Surrogate-model predictions

When the P4/nmm LaOBr(001)/Pnma LaInO3(100) interface is calculated with ML-r2SCAN+rVV10, the work of separation W_sep is 0.45 J/m^2.
When Pm-3m PdCu3(111) on P-3m1 MgAl2C2(0001) is calculated with ML-r2SCAN+rVV10 (remark: this method failed a lab check: work of separation), the work of separation W_sep is 2.24 J/m^2.
When the I4/m Nb5Se4(100)/Fm-3m RbBr(100) interface is calculated with ML-r2SCAN+rVV10 (remark: this method failed a lab check: work of separation), the work of separation W_sep is 0.12 J/m^2.
We ran ML-r2SCAN+rVV10 on the Pbcn FeAl3Si2(100)/I4/mcm TiSb2(110) interface and found that its work of separation W_sep is 2.18 J/m^2.
When Pm-3m CsAu(110) on P4/nmm LaCuOSe(102) is calculated with ML-r2SCAN+rVV10, the work of separation W_sep is 0.65 J/m^2.
When the Fm-3m YH2(110)/Fm-3m Cu(111) interface is calculated with ML-r2SCAN+rVV10, the work of separation W_sep is 1.96 J/m^2.
We ran ML-r2SCAN+rVV10 on the Pnma PtGe(101)/Pnma GdAlO3(100) interface (remark: this method failed a lab check: work of separation) and found that its work of separation W_sep is 1.04 J/m^2.
When I-42d CuGaS2(110) on F-43m ScPtSb(110) is calculated with ML-r2SCAN+rVV10, the work of separation W_sep is 1.27 J/m^2.
We ran ML-r2SCAN+rVV10 on P63/mmc Be(0001) on P6322 BaAl2O4(0001) (remark: this method failed a lab check: work of separation) and found that its work of separation W_sep is 1.19 J/m^2.
When the P63/mmc V2AlC(0001)/Pm-3m SmRh(111) interface is calculated with ML-r2SCAN+rVV10, the work of separation W_sep is 3.95 J/m^2.
When the I-42d CuGaSe2(101)/P2/c LuTaO4(010) interface is calculated with ML-r2SCAN+rVV10, the work of separation W_sep is 0.36 J/m^2.
When the Pm-3m VTc(110)/P63/mmc BN(0001) interface is calculated with ML-r2SCAN+rVV10 (remark: this method failed a lab check: work of separation), the work of separation W_sep is 0.46 J/m^2.